| formula | space group | functional | remark | result |
|---|---|---|---|---|
| ordered Ga0.5Al0.5 | #123 | ML-r2SCAN meta-GGA | without LO-TO splitting | highest optical phonon frequency at Γ 262 cm⁻¹ |
| Li2CaN2O4 | #146 | ML-HSE06 hybrid DFT | - | electronic dielectric constant 2.57 |